| crystal | space group | theory | valence spin splitting coefficient α [eV Å] |
|---|---|---|---|
| N2H8ScF5 | C2/c, No. 15 | ML-r2SCAN + SOC | 0.0000 |
| VPa2ScSr2Na2N8 | C2/m, No. 12 | ML-r2SCAN + SOC | 0.0000 |
| Al4HfC4 | I4/m, No. 87 | ML-r2SCAN + SOC | 0.0000 |
| KScFr2F6 | Fm-3m, No. 225 | ML-r2SCAN + SOC | 0.0000 |
| C12H11IO4S | P-1, No. 2 | ML-r2SCAN + SOC | 0.0000 |
| SrRaBSF11 | P2_12_12_1, No. 19 | ML-r2SCAN + SOC | 0.0655 |
| lithium cesium chromate | F-43m, No. 216 | ML-r2SCAN + SOC | 0.0358 |
| C11H11BrN2O6S | P-1, No. 2 | ML-r2SCAN + SOC | 0.0000 |
| RbMoF7 | Pa-3 | ML-r2SCAN + SOC | 0.0000 |
| IrAg2TlCl6 | R-3, No. 148 | ML-r2SCAN + SOC | 0.0000 |
| SrCaMg2O4 | Cmmm | ML-r2SCAN + SOC | 0.0000 |
| AgKRb2F4 | Cmcm, No. 63 | ML-r2SCAN + SOC | 0.0000 |
| SrLu2Te4 | Pnma | ML-r2SCAN + SOC | 0.0000 |
| PdCu2Br4 | I4/m, No. 87 | ML-r2SCAN + SOC | 0.0000 |
| C24H16Pt2N18 | P-1, No. 2 | ML-r2SCAN + SOC | 0.0000 |
| Na2SrF4 | C2/m, No. 12 | ML-r2SCAN + SOC | 0.0000 |
| MgAs2 | P4_12_12, No. 92 | ML-r2SCAN + SOC | 0.1515 |
| Sn3Tl3CsGeO10 | C2/c, No. 15 | ML-r2SCAN + SOC | 0.0000 |
| sodium hexachlorohafnate | P-3m1, No. 164 | ML-r2SCAN + SOC | 0.0000 |
| InMnCl2 | C2/m, No. 12 | ML-r2SCAN + SOC | 0.0000 |
| RbMnHfO2S | Cmcm | ML-r2SCAN + SOC | 0.0000 |
| AlInAu2S4 | I-42m, No. 121 | ML-r2SCAN + SOC | 0.1934 |
| PtBi8Si7O28 | P1, No. 1 | ML-r2SCAN + SOC | 0.1447 |
| C10H7Br2NO3S | P-1, No. 2 | ML-r2SCAN + SOC | 0.0000 |
| KNaLiCrH3Cl3 | P-1 | ML-r2SCAN + SOC | 0.0000 |
| C7H9O3Cl | P2_1/c, No. 14 | ML-r2SCAN + SOC | 0.0000 |
| Y2H4Se | R-3m, No. 166 | ML-r2SCAN + SOC | 0.0000 |
| InPO4·2H2O | P21/c | ML-r2SCAN + SOC | 0.0000 |
| CaTe2 | I4/mcm, No. 140 | ML-r2SCAN + SOC | 0.0000 |
| Al2ZnSrS5 | P2_12_12, No. 18 | ML-r2SCAN + SOC | 0.0807 |
| CdMg2La3I3O18 | P-1, No. 2 | ML-r2SCAN + SOC | 0.0000 |
| SnAl2MgSb4 | I-42m, No. 121 | ML-r2SCAN + SOC | 0.1396 |